Si4C3 (Pm) was studied in ML-r²SCAN (remark: without LO-TO splitting), where its highest phonon wavenumber at q = 0 (without LO–TO splitting) equals 913 cm⁻¹.
Cu on Be's site in Be2Si (Fm-3m) was studied in ML-r²SCAN with HSE06 band edges (remark: further charges may be stable), where its acceptor ionization energy (0/1−) equals 0.01 eV.